Values estimated by a neural network for known or invented materials (not first-principles results):

Crystal & Symmetry & System & Method & Remark & Result \\
\hline
TaHfErSr3O9 & P3c1 & - & ML-r²SCAN & - & formation enthalpy -3.51 eV per atom \\
Mg2Pt2In & Immm & (011) surface & ML-r²SCAN & - & electron work function 3.95 eV \\
P63mc GaN(11-20) on Cmcm TiSi2(010) & - & - & ML-r²SCAN+rVV10 & this method failed a lab check & W_sep 3.01 J m⁻² \\
amorphous HfO2-La2O3-TeO2 (20.5 mol% La2O3 and 15.7 mol% TeO2, balance HfO2) & - & - & ML-r²SCAN+rVV10 & a learned potential made the glass & material density 7.60 g/cc \\
Zn0.1875Cd0.8125Te/MgTe heterojunction on a (110) CdTe substrate & - & - & ML-HSE06 with spin–orbit coupling & this method failed a lab check & conduction-band edge of the second layer above that of the first layer 0.94 eV \\
1L-Sb2Te3 on a Ni(100) electrode & - & - & ML-r²SCAN+rVV10 & - & unrelaxed interfacial cleavage energy 2.68 J m⁻² \\
ordered Zr2P2Se0.5S0.5 & P32 & - & ML-r²SCAN & - & predicted E_gap 0.00 eV \\
RhInTe4 & P21/c & - & ML-r²SCAN & - & plasma frequency 1.26 eV \\
YVO4(100) covered by Ir(001) & - & - & ML-r²SCAN+rVV10 & this method failed a lab check & W_sep 1.15 J m⁻² \\
PbGeO3/SrTiO3 heterojunction on a (001) BaTiO3 substrate & - & - & an ML model of a dielectric-dependent hybrid with spin–orbit coupling & this method failed a lab check & valence-band edge of the first layer above that of the second layer 0.51 eV \\
BiSb2P2 & Cm & - & ML-r²SCAN+rVV10 & - & G 20.7 GPa \\
Ir3FeCr & P-1 & - & ML-r²SCAN & - & formation enthalpy -0.14 eV per atom \\